# Estimates from a network trained on simulations for possibly hypothetical materials (not calculations)

rhombohedral RuAuF6 (R-3), for T = 300 K; ML-r²SCAN; isotopically pure lattice thermal conductivity 1.7 W/(m K)
monoclinic InCsSb (C2/m), (110) surface, from the bulk band edges; ML-HSE; ionization energy 2.9 eV